Calculated results with some random noise added

Crystal, Symmetry, Case, Functional, Remark, Result
monoclinic ZrO2, -, single Y atom replacing Zr with a single Y atom replacing Zr as its nearest neighbour, approximate HSE06, the host may rearrange around Y_Zr–Y_Zr(+1), depth of the +1/0 level below the CBM 5.11 eV
β-Ga2O3, C2/m, O interstitial beside Ti substituting for Ga, approximate HSE06, -, transition level below conduction band (+1/-1) 1.55 eV
2H-WSe2, P63/mmc, V_W defect directly beside Re substituting for W, approximate HSE06, -, energy of the 0/-1 transition below the conduction band bottom 1.6 eV
wurtzite AlN, -, single N vacancy immediately neighbouring a single Al vacancy, approximate HSE06, -, ε(+3/+2) measured down from the conduction band edge 5.33 eV